# Learned estimates of DFT results for known or invented materials (not calculations)

We ran ML-HSE06 on tetragonal Al2GeSe4 [P-4m2] and found that its ε∞ is 7.08.

When trigonal SrSb2O6(10-12) on top of cubic HgF2(110) is calculated with ML-r²SCAN+rVV10 (remark: this method failed a lab check), the work of separation W_sep is 1.20 J/m².

We ran ML-r2SCAN on SrMn4F12 [Im-3m] and found that its ΔHf is -3.12 eV/atom.

When orthorhombic TcNi3 (001) [Cmmm] is calculated with ML-r2SCAN, the adsorption energy of OOH calculated with the r²SCAN functional is 2.96 eV.

When crystalline NiScN2 on amorphous ZrO2 is calculated with ML-r2SCAN (remark: a learned potential made the glass; this method failed a lab check), the eWF is 3.94 eV.

When a-Sb45Se13S42 is calculated with ML-r2SCAN (remark: a learned potential made the glass), the DC dielectric constant is 23.5.

When the point defect Se_Te in tetragonal Ga3CuTe2Se2 [P-4m2] is calculated with ML-DD-RSH-CAM (remark: further charges may be stable), the ε(1+/0) − Ev is 0.01 eV.

We ran ML-r²SCAN+rVV10 with HSE06 band edges on hexagonal WSe2(0001) with a hexagonal GaN(11-20) overlayer and found that its band offset VBM(GaN) − VBM(WSe2) is -1.19 eV.

We ran ML-r²SCAN with HSE06's shift on a-Ga4Sb21Se75 (remark: a learned potential made the glass; this method failed a lab check) and found that its estimated band gap energy by the Tauc method is 1.22 eV.

When Co3Ni2Pt4 [C2/m] is calculated with ML-r2SCAN, the ωp is 5.25 eV.

When La4Ni3Pd [Pmm2] is calculated with ML-r2SCAN, the ΔHf is -0.39 eV/atom.

When fluorine vacancy diffusion in rhombohedral SnTh3K3S6F5 [R32] (ion charge: -1, path: the easiest) is calculated with ML-HSE06 on a learned potential's paths, the migration barrier is 0.88 eV.

We ran ML-r2SCAN on tetragonal Zn9Cu2Ba (100) [I4_1/amd] and found that its work function Φ is 3.36 eV.

We ran ML-r²SCAN with hybrid band edges on amorphous TixSi1−xO2 (x = 0.9)/GaN (remark: a learned potential made the glass; this method failed a lab check) and found that its band offset CBM(Ti0.9Si0.1O2) − CBM(GaN) is 0.78 eV.

When the InAs–In0.4375Al0.5625As0.5Sb0.5 heterointerface on InAs(001) is calculated with ML-HSE06+SOC (remark: this method failed a lab check), the band offset VBM(InAs) − VBM(In0.4375Al0.5625As0.5Sb0.5) is -0.12 eV.

We ran ML-HSE06 on NH4NiNbO4·H2O [Pmn21] and found that its ε∞ is 3.20.

We ran ML-r2SCAN on tetragonal GePd (001) [P4/mmm] and found that its surface energy σ is 0.85 J/m².

When monoclinic Bi4S3Se3 [C2/c] is calculated with ML-r²SCAN+rVV10 (remark: without LO-TO splitting), the highest-frequency Γ mode without LO–TO splitting is 266 cm⁻¹.

We ran ML-r2SCAN on the point defect Va_O (q = 0) in rhombohedral V3Cr2MgO8 [R-3m] (O-rich regime) and found that its formation energy is 5.68 eV.

When amorphous 31.6La2O3·56.6SiO2·11.8MgO is calculated with ML-r²SCAN+rVV10 (remark: a learned potential made the glass), the Young's modulus is 80 GPa.

When CuSi2 [Fd-3m] is calculated with ML-r2SCAN, the shear elastic modulus is 34.0 GPa.

We ran ML-r2SCAN on tetragonal Ga3Pt4MgCa2 [P-4m2] and found that its shear elastic modulus is 28.1 GPa.

We ran ML-r²SCAN+rVV10 on orthorhombic SrNbO3(101) on top of rhombohedral YOF(0001) (remark: this method failed a lab check) and found that its work of separation W_sep is 0.83 J/m².

We ran ML-r2SCAN on CaNb2Zn3Ga2Cu5 [R-3] and found that its estimated bandgap is 0.00 eV.